Learned estimates of DFT results for materials that may not exist (not calculations).

According to ML-HSE06 hybrid DFT, BeFePS (Pmn21) has an estimated energy gap of 0.77 eV.
At the ML-HSE06 hybrid DFT level, C36H28ZnNb2O2 (P-1, no. 2) shows an estimated energy gap of 2.88 eV.
According to ML-HSE06 hybrid DFT, K2YCd3F11 (P-1, no. 2) has an estimated energy gap of 6.26 eV.
According to ML-HSE06 hybrid DFT, FeHfO(AsO4) (P21/c) has an estimated energy gap of 3.73 eV.